Estimates for ideal, clean interfaces

With ML-estimated r²SCAN+rVV10, we obtain for a film of monoclinic BiSe₂(100) on cubic InP(100) an interface separation energy of 1.52 J m-2. Calculations on Cmcm CaAg(010) on I41/amd Sn(100) with ML-estimated r²SCAN+rVV10 yield an interface separation energy of 1.39 J m-2.